Estimates from a network trained on simulations for real and hypothetical materials.

## Y2MgFe4NiAs2Ir2 (R3m), (0001) slab
ML-r2SCAN meta-GGA results
work function: 3.4 eV

## PdIn3As3 (P6_3/m)
ML-r2SCAN meta-GGA results
plasma frequency: 2.7 eV

## Sn3SbSi2 (P-3m1), (01-12) slab
ML-r²SCAN+rVV10 results
surface energy: 0.8 J/m2

## Cr2PdCo5 (I4/mmm)
ML-r2SCAN meta-GGA results
plasma frequency: 4.1 eV